Values estimated by a neural network for materials that may not exist (not simulated directly):

Crystal & Space group & Theory & B0 [GPa] \\
\hline
Y16Bi15FeO48 & P1 & ML-r2SCAN & 75 \\
KAgTiF6 & P312 & ML-r2SCAN & 29 \\
BaPtInSn2 & Imm2 & ML-r2SCAN & 63 \\
RuWO4 & P2/c & ML-r2SCAN & 231 \\
NiMg4O5 & C2 & ML-r2SCAN+U+rVV10 & 179 \\
Y6MgZnPt24 & I222 & ML-r2SCAN & 190 \\
Li8Hf7N12 & C2/m & ML-r2SCAN & 161 \\
Zr6CdAs2 & P-62m & ML-r2SCAN & 119 \\
Ca2Cu3MgAl4 & P-4m2 & ML-r2SCAN & 67 \\
Mn4RuPt2Sb & P4/mmm & ML-r2SCAN & 145 \\
BaSr3Te4O16 & P2 & ML-r2SCAN & 73 \\
NaYMg5Cd2SeS8 & R3m & ML-r2SCAN & 62 \\